Machine-learning estimates, not calculations

Q: What does ML-estimated r2SCAN+rVV10 give for face-centered cubic Ni (100) on cubic KCl (100) (remark: this method failed a lab check: work of separation)?
A: The W_sep is 0.4 J/m2.

Q: What does ML-estimated r2SCAN+rVV10 give for orthorhombic antiperovskite Ba3GeO (010) on cubic LiBr (100)?
A: The W_sep is 0.6 J/m2.

Task: estimate the ML-estimated r2SCAN+rVV10 result for orthorhombic Y3Ge4 (001) on hexagonal Ru (10-10).
Answer: W_sep 3.5 J/m2

Q: What does ML-estimated r2SCAN+rVV10 give for β-W (110) on TaN (10-10) [P-6m2]?
A: The W_sep is 3.9 J/m2.

Task: estimate the ML-estimated r2SCAN+rVV10 result for cubic LaH2 (110) on cubic Ni3Ge (110).
Answer: W_sep 2.5 J/m2

Q: What does ML-estimated r2SCAN+rVV10 give for hexagonal Hf5Ge3 (10-10) on tetragonal TiGa3 (112)?
A: The W_sep is 3.6 J/m2.

Task: estimate the ML-estimated r2SCAN+rVV10 result for cubic RbGeI3 (110) on tetragonal Pb2ZrTiO6 (100) [perovskite (110)].
Answer: W_sep 0.9 J/m2

Q: What does ML-estimated r2SCAN+rVV10 give for Fm-3m Pt(100) on Pmn21 Te2SO7(010) (remark: this method failed a lab check: work of separation)?
A: The W_sep is 0.3 J/m2.